Surrogate-model predictions

At the estimated r2SCAN+rVV10 level, P63/mmc PtSb(10-10) on top of P-3m1 SnSe2(0001) (remark: this method failed a lab check: work of separation) shows a separation work of 0.3 J m⁻². According to estimated r2SCAN+rVV10, Pm-3m BaNbO3(110) on top of Pm-3m VTc(110) has a separation work of 2.4 J m⁻².